Surrogate-model predictions

Pnma IrSi(101) on I41/amd Sn(100) / ML-r²SCAN+rVV10 / work of separation W_sep: 1.82 J m⁻²
MgB₂(0001) on GeF₂(101) / ML-r²SCAN+rVV10 (remark: this method failed a lab check: work of separation) / work of separation W_sep: 0.54 J m⁻²
Cd₂GeAs₄(001) on BaNiF₆(101̄0) / ML-r²SCAN+rVV10 / work of separation W_sep: 0.87 J m⁻²
hexagonal GaN(112̄0) on SeO₂(100) / ML-r²SCAN+rVV10 / work of separation W_sep: 0.6 J m⁻²
Ni₃Sn₄(100) on MoGe₂(001) / ML-r²SCAN+rVV10 / work of separation W_sep: 2.85 J m⁻²
Hf(0001) on Cu₂CdSiSe₄(010) / ML-r²SCAN+rVV10 (remark: this method failed a lab check: work of separation) / work of separation W_sep: 2.37 J m⁻²
Bi₂Se₃(0001) on Cs₂Se₃(110) / ML-r²SCAN+rVV10 / work of separation W_sep: 0.26 J m⁻²
Rh₂P(100) on RuSb₂(010) / ML-r²SCAN+rVV10 (remark: this method failed a lab check: work of separation) / work of separation W_sep: 3 J m⁻²